These calculated values have been blurred a little, so none is exact

| Formula | Space group | Case | Functional | Remark | Result |
|---|---|---|---|---|---|
| Si | - | defect pair of carbon at a substitutional site and the carbon interstitial | approximate HSE06 | - | binding energy (positive if they attract) (C_Si(0) + C_i(0) → C_Si–C_i(0)) 1.63 eV |
| ordered Hf0.5Zr0.5O2 | Pc, no. 7 | defect pair of gallium at the hafnium position and magnesium at the hafnium position, chemically ordered alloy | approximate HSE06 | the host may rearrange around Ga_Hf–Mg_Hf(-1) | transition level above valence band (-1/-3) 1.55 eV |
| alpha-quartz SiO2 | P3221, no. 154 | defect pair of carbon at the oxygen position and the oxygen vacancy | approximate HSE06 | C_O–v_O(-2) has rearranged away from the named sites | binding energy (positive if they attract) (Fermi level at the conduction band's bottom) 1.16 eV |
| o-HfO2 | Pca21, no. 29 | scandium at the hafnium position | approximate HSE06 | the host may rearrange around Sc_Hf(+1) | transition level above valence band (+1/0) 0.57 eV |